# Machine-learning estimates (not simulated directly)

a-Sn–As–S (9 at.% Sn, 11 at.% As and 80 at.% S) | ML-r2SCAN+rVV10 (remark: a learned potential made the glass) | formation energy -0.05 eV/atom
Mg2La on top of InAs(110) | ML-DFT-r2SCAN | interface energy -1.60 J/m²
Ba16Nb7P7Cl24O24 in R32 | ML-DFT-r2SCAN | shear modulus 15.7 GPa
cubic BaF2(111) on a hexagonal AlN(11-20) substrate | ML-r2SCAN+rVV10 (remark: this method failed a lab check) | work of separation 1.34 J/m²